Machine-learning estimates, not calculations

{"formula": "3C-SiC", "case": "0 state of Mn on the C site paired with a C vacancy", "xc": "surrogate HSE06", "kinetic barrier to long-range diffusion [eV]": 5.37}
{"formula": "tetragonal ZrO2", "case": "interstitially diffusing Au carrying total charge +3", "xc": "ML-HSE06", "diffusion barrier [eV]": 2.38}
{"formula": "rutile TiO2", "case": "P interstitial [+1]", "xc": "surrogate HSE06", "kinetic barrier to long-range diffusion [eV]": 1.1}
{"formula": "silicon", "case": "vacancy-mediated vanadium diffusion on the Si sublattice, q=+1", "xc": "estimated r²SCAN", "migration barrier [eV]": 1.67}
{"formula": "GaSb", "sg": "F-43m", "case": "Pd on interstitial sites [+2], zinc-blende", "xc": "ML-r2SCAN", "rate-limiting migration barrier [eV]": 0.7}
{"formula": "C", "case": "W on interstitial sites with charge +1, diamond-cubic", "xc": "ML-estimated r2SCAN", "energy barrier for diffusion (excluding formation) [eV]": 2.94}
{"formula": "rock-salt TaC", "case": "Ni_Ta + V_Ta complex", "xc": "ML-r2SCAN", "migration barrier [eV]": 4.03}
{"formula": "ZrSiO4", "case": "+1 state of N atom at an interstitial site, zircon-type", "xc": "ML-predicted r2SCAN", "migration barrier [eV]": 1.87}
{"formula": "ZnO", "sg": "P63mc", "case": "vacancy-mediated Te diffusion, wurtzite, on O's site, paired with a vacancy of O, charge +2", "xc": "ML-predicted HSE06", "migration barrier [eV]": 2.14}
{"formula": "HfO2", "case": "Se_O with a neighbouring V_O carrying total charge +2, polar orthorhombic", "xc": "ML-estimated r2SCAN", "energy barrier for diffusion (excluding formation) [eV]": 1.99}
{"formula": "YOF", "sg": "R-3m", "case": "B migration by the vacancy mechanism, rhombohedral, on Y's site, paired with a vacancy of Y, charge -3", "xc": "surrogate r2SCAN", "hopping barrier for long-range diffusion [eV]": 2.36}
{"formula": "La2O3", "sg": "P-3m1", "case": "-3 state of vacancy-assisted Lu on La sites (with V_La), hexagonal", "xc": "estimated r2SCAN", "kinetic barrier to long-range diffusion [eV]": 1.9}